Task: estimate the ML model of a learned potential result for amorphous Si75Sc25 oxynitride with 35% N.
Answer: density 2.87 g/cm³

Task: estimate the ML-HSE06, on the structure from r2SCAN result for Au8SiS6 (space group Pna21).
Answer: electronic permittivity in HSE06 7.59